Approximate values from a learned model for known or invented materials (not calculations)

crystal & method & remark & unrelaxed work of adhesion [J m-2] \\
\hline
largely disordered Al3Ni on amorphous Al2O3 with 2 O/nm² between them & ML-r2SCAN & a learned potential made the glass & 2.22 \\
Pd3Ni on amorphous ZrO2 with 2 O/nm² between them & ML-r2SCAN & a learned potential made the glass & 2.01 \\